InS(010) (Pnnm) covered by Zr₃GeO₈(001) (I4̄2m) | ML-r2SCAN+rVV10 with HSE06 band edges | valence offset (film less substrate) -2.73 eV
GeSb₂Te₄(0001) (R3̄m) covered by BaTiO₃(010) (Amm2) | ML-r2SCAN+rVV10 with HSE06 band edges | valence offset (film less substrate) -2.40 eV
KCl(100) (Fm3̄m) covered by Cs₂S(100) (Pnma) | ML-r2SCAN+rVV10 with HSE06 band edges | valence offset (film less substrate) 3.37 eV
KHoS₂(101̄1) (R3̄m) covered by RbBr(100) (Fm3̄m) | ML-r2SCAN+rVV10 with HSE06 band edges (remark: 4f levels left out) | valence offset (film less substrate) -1.31 eV
AlInAs₂(100) (P4̄m2) [zincblende (110)] covered by Ca₃WO₆(010) (P2₁/c) | ML-r2SCAN+rVV10 with HSE06 band edges | valence offset (film less substrate) -3.42 eV
CuGaS₂(101) (I4̄2d) covered by CdSe(110) (F4̄3m) | ML-r2SCAN+rVV10 with HSE06 band edges | valence offset (film less substrate) -0.42 eV
AlGaN₂(010) (Pmc2₁) [wurtzite (10-10)] covered by BaMg₂P₂(0001) (P3̄m1) | ML-r2SCAN+rVV10 with HSE06 band edges | valence offset (film less substrate) 1.20 eV
Ba₂MgWO₆(110) (Fm3̄m) covered by BaSb₂O₆(101̄2) (P3̄1m), lattice match 2 | ML-r2SCAN+rVV10 with HSE06 band edges | valence offset (film less substrate) -1.00 eV
6H SiC(101̄0) covered by Al₂Ge₂O₇(111̄) (C2/c) | ML-r2SCAN+rVV10 with HSE06 band edges | valence offset (film less substrate) -2.81 eV
SrZnF₄(001) (I4₁/a) covered by CdTe(110) (F4̄3m) | ML-r2SCAN+rVV10 with HSE06 band edges | valence offset (film less substrate) 4.70 eV
BaWO₄(001) (I4₁/a) covered by La₂O₂S(011̄1) (P3̄m1) | ML-r2SCAN+rVV10 with HSE06 band edges | valence offset (film less substrate) 2.25 eV
InSiTe₃(0001) (P3̄1m) covered by La₂O₃(0001) (P3̄m1) | ML-r2SCAN+rVV10 with HSE06 band edges | valence offset (film less substrate) -0.81 eV
Fd-3m Gd2Ti2O7(110) on F-43m GaP(110) | ML-r2SCAN+rVV10 with HSE06 band edges (remark: 4f levels left out) | valence offset (film less substrate) -2.95 eV
SnO(001) (P4/nmm) covered by NaF(100) (Fm3̄m) | ML-r2SCAN+rVV10 with HSE06 band edges | valence offset (film less substrate) -4.22 eV
Pmc21 AlInN2(100) [wurtzite (11-20)] on Pnma NaMgF3(010), fit 2 | ML-r2SCAN+rVV10 with HSE06 band edges | valence offset (film less substrate) 4.73 eV
YPtSb(110) (F4̄3m) covered by NaCl(100) (Fm3̄m), lattice match 3 | ML-r2SCAN+rVV10 with HSE06 band edges | valence offset (film less substrate) -5.20 eV
ZrS₃(001) (P2₁/m) covered by PbTiO₃(100) (Pm3̄m), lattice match 2 | ML-r2SCAN+rVV10 with HSE06 band edges | valence offset (film less substrate) 0.94 eV
Fm-3m BaF2(110) on C2/c LiTa3O8(110) | ML-r2SCAN+rVV10 with HSE06 band edges | valence offset (film less substrate) -1.20 eV
Fm-3m MgO(100) on I41/amd HfSiO4(100) | ML-r2SCAN+rVV10 with HSE06 band edges | valence offset (film less substrate) 1.30 eV
P-3m1 BaMg2Bi2(0001) on I23 Bi12SiO20(100) | ML-r2SCAN+rVV10 with HSE06 band edges | valence offset (film less substrate) 2.94 eV
P(010) (Cmce) covered by ScNbO₄(110) (P2/c) | ML-r2SCAN+rVV10 with HSE06 band edges | valence offset (film less substrate) -3.60 eV
P2/c ZnWO4(010) on Fm-3m CaF2(111) | ML-r2SCAN+rVV10 with HSE06 band edges | valence offset (film less substrate) 1.90 eV
BaZrO₃(100) (Pm3̄m) covered by RbBr(100) (Fm3̄m) | ML-r2SCAN+rVV10 with HSE06 band edges | valence offset (film less substrate) 0.00 eV
I4/mmm BaO2(001) on Fm-3m NaBr(110) | ML-r2SCAN+rVV10 with HSE06 band edges | valence offset (film less substrate) 0.92 eV
Ga₂AsP(100) (P4̄m2) [zincblende (110)] covered by AlF₃(101̄4) (R3̄c) | ML-r2SCAN+rVV10 with HSE06 band edges | valence offset (film less substrate) -7.02 eV
ThO₂(111) (Fm3̄m) covered by CuInSe₂(101) (I4̄2d) | ML-r2SCAN+rVV10 with HSE06 band edges | valence offset (film less substrate) 2.21 eV
R-3m BaNiF6(10-10) on I4/mmm Dy2O2Te(103) | ML-r2SCAN+rVV10 with HSE06 band edges (remark: 4f levels left out) | valence offset (film less substrate) -3.74 eV
K₃Sb(0001) (P6₃/mmc) covered by Mg₃Sb₂(0001) (P3̄m1) | ML-r2SCAN+rVV10 with HSE06 band edges | valence offset (film less substrate) 0.61 eV
Cs₂PtCl₆(111) (Fm3̄m) covered by La₂O₃(0001) (P3̄m1) | ML-r2SCAN+rVV10 with HSE06 band edges | valence offset (film less substrate) 1.47 eV
CuGaS₂(110) (I4̄2d) covered by ThO₂(110) (Fm3̄m) | ML-r2SCAN+rVV10 with HSE06 band edges | valence offset (film less substrate) -2.66 eV
MoO₃(100) (Pnma) covered by CeO₂(110) (Fm3̄m) | ML-r2SCAN+rVV10 with HSE06 band edges | valence offset (film less substrate) 2.27 eV
MnF₂(100) (P4₂/mnm) covered by MoS₂(0001) (P6₃/mmc) | ML-r2SCAN+rVV10 with HSE06 band edges | valence offset (film less substrate) 1.58 eV